Estimates, from a fitted model

# ML-estimated electrical resistivity [microhm-centimetres]; ML-estimated ΔH_f [eV/atom]
NdAl0.78Si1.22: 53 -0.72
SrAs4Ir6: 127 -0.43
Ca3Si13Pt4: 60 -0.55
tetragonal AlRu3Pr (space group P4mm): 85 -0.31
Ni2RbS2: 176 -0.74
NaCa0.01Al0.99Ge: 709 -0.28
LuGd4: 137 -0.10
MoCo4: 54 -0.02